According to ML-HSE06, SnPd2O6 (Pnma) has a high-frequency dielectric constant ε_∞ of 7.35. According to ML-r2SCAN, K2LiAlF6 (R-3m) has a high-frequency dielectric constant ε_∞ of 1.98. According to ML-r2SCAN, half-Heusler ThNiSn has an ion-clamped dielectric constant (r²SCAN) of 25.8. At the ML-r2SCAN level, Ca2B6O11 (P2/c) shows a high-frequency dielectric constant ε_∞ of 2.77. At the ML-HSE06 level, Fr3CsHg2F8 (P2_1/m) shows a high-frequency dielectric constant ε_∞ of 2.43. According to ML-HSE06, Zr2MoO6 (P-1) has a high-frequency dielectric constant ε_∞ of 5.68. According to ML-r2SCAN, KInS2 (I-42d) has an ion-clamped dielectric constant (r²SCAN) of 4.21. According to ML-HSE06, Ba2CrGa2SbO9 (P1) has a high-frequency dielectric constant ε_∞ of 3.58. At the ML-HSE06 level, ordered Ba0.25Ca0.75Se (R-3m) shows a high-frequency dielectric constant ε_∞ of 4.91. According to ML-r²SCAN and r²SCAN+rVV10, B14H16C7SO (P-1) has a high-frequency dielectric constant ε_∞ of 3.04. According to ML-r2SCAN, Cs3Li2CuSeO2 (Pmmn) has an ion-clamped dielectric constant (r²SCAN) of 3.74. At the ML-HSE06 level, BeB3AuS6 (I-42d) shows a high-frequency dielectric constant ε_∞ of 6.51. According to ML-HSE06, C14H18N6 (P-1) has a high-frequency dielectric constant ε_∞ of 2.81. At the ML-HSE06 level, Te(PO4)F (C2/c) shows a high-frequency dielectric constant ε_∞ of 3.16. According to ML-HSE06, ZnP2O6 (Cc) has a high-frequency dielectric constant ε_∞ of 2.41. According to ML-r2SCAN, CoSiSe (Pbca) has a high-frequency dielectric constant ε_∞ of 22.0. According to ML-HSE06, Ag2ZnScF7 (Imm2) has a high-frequency dielectric constant ε_∞ of 2.42. According to ML-HSE06, TiSb2O7 (C2/c) has a high-frequency dielectric constant ε_∞ of 4.53. According to ML-r2SCAN, TeF4 (P2_12_12_1) has an ion-clamped dielectric constant (r²SCAN) of 2.67. At the ML-r²SCAN and r²SCAN+rVV10 level, Li2Sn(OH)6·2H2O (P2_1/c) shows a high-frequency dielectric constant ε_∞ of 2.50. According to ML-r2SCAN, B2TiO5 (Cmcm) has an ion-clamped dielectric constant (r²SCAN) of 3.96. According to ML-HSE06, HgC4N2H4Cl2 (C2/m) has a high-frequency dielectric constant ε_∞ of 3.25. According to ML-r2SCAN, Ga2H3F3 (R32) has an ion-clamped dielectric constant (r²SCAN) of 2.76. According to ML-r2SCAN, BaSrLiNiN2 (Pc) has a high-frequency dielectric constant ε_∞ of 8.8.